Estimates, from a fitted model

For each compound: ML-estimated Debye temperature θ_D [kelvin]; ML-estimated Young's modulus [GPa]; ML-estimated formation enthalpy [eV/atom]
Ba₀.₈₅Sr₀.₁₅Pb₃ = 130 45 -0.47
Gd₂B₅Pt₁₄ = 240 160 -0.58
LuRuC2 = 420 250 -0.37
SrMg₂Al₂N₄ = 620 210 -1.3
Zr2Ni0.83Te0.17 = 240 100 -0.46
GdRh₄Pt = 290 200 -0.43
Mn₀.₆Rh₁.₄ = 410 260 -0.22
V₃AlPt₂ = 370 230 -0.54
Co15Ir2S15 = 400 160 -0.50
Na₃Eu₃Mn₄Si₁₀ = 340 100 -0.40
Yb₃Ge₃Ir₂ = 210 110 -0.9
YGe₂Pt = 280 120 -0.9
RuBi = 200 130 0.17
Au₀.₆Pd₀.₄Te₂ = 180 59 -0.15
Ca8Ga3 = 260 36 -0.33
P₅Ta₈ = 350 290 -0.80
CaSr₃Pt₄O₁₂ (Im3̄, #204) = 380 180 -1.8
Hf₀.₉₄Zr₀.₀₆N₀.₉₇O₀.₀₁ = 440 410 -1.9
Na₂CdH₄Se₁.₉₆S₀.₀₄O₁₀ = 330 50 -1.2
MgAg₄N = 230 90 0.02
Ir₀.₈₉₁₈Hf₀.₀₁₈₂Se₂ = 240 120 -0.42
Sr₀.₅₅K₀.₄₅SbO₃ = 470 170 -2.2
CeGd3BiW = 170 71 -0.41
Hg₀.₃₂S₀.₆₈ = 180 47 -0.17